| formula | functional | remark | separation work [J m⁻²] |
|---|---|---|---|
| cubic ScPt(110)/orthorhombic Y3TaO7(010) interface | ML-r²SCAN+rVV10 | this method failed a lab check | 1.54 |
| hexagonal WN(0001)/tetragonal Ti5Te4(110) interface | ML-r²SCAN+rVV10 | this method failed a lab check | 2.74 |
| tetragonal Ba2OTe(001)/4H SiC(0001)A interface | ML-r²SCAN+rVV10 | this method failed a lab check | 1.20 |
| orthorhombic Cu2SnTe3(010)/orthorhombic Fe3C(110) interface | ML-r²SCAN+rVV10 | this method failed a lab check | 1.73 |
| tetragonal Ta3B2(110)/tetragonal BaTiO3(110) interface, lattice match 2 | ML-r²SCAN+rVV10 | this method failed a lab check | 2.39 |
| rhombohedral CaCN2(11-20)/trigonal Ge3N4(10-10) interface | ML-r²SCAN+rVV10 | this method failed a lab check | 1.65 |
| cubic Ir2P(110)/tetragonal Mo2N(001) interface | ML-r²SCAN+rVV10 | this method failed a lab check | 3.63 |
| hexagonal Hf3Al3C5(0001)/cubic Ni(111) interface | ML-r²SCAN+rVV10 | this method failed a lab check | 3.77 |
| orthorhombic Ga(111)/orthorhombic Ga(100) interface | ML-r²SCAN+rVV10 | this method failed a lab check | 1.45 |
| cubic LaRu2(110)/orthorhombic Sr3SiO(001) interface | ML-r²SCAN+rVV10 | this method failed a lab check | 1.81 |
| cubic Ca3SnO(100)/tetragonal Si3Ge(210) [diamond structure (310)] interface | ML-r²SCAN+rVV10 | this method failed a lab check | 1.69 |
| orthorhombic Ti3B4(001)/monoclinic B4C(010) interface | ML-r²SCAN+rVV10 | this method failed a lab check | 4.24 |